Neural-network predictions for known or invented materials (not calculations)

La1 Ni3 Se4 (Pm-3n, cubic), (221) slab; ML-r2SCAN; surface energy σ: 0.59 J m⁻²
Co3 Ge1 Ta2 (P6<sub>3</sub>/mmc, hexagonal), (20-21) slab; ML-r2SCAN; surface energy σ: 2.59 J m⁻²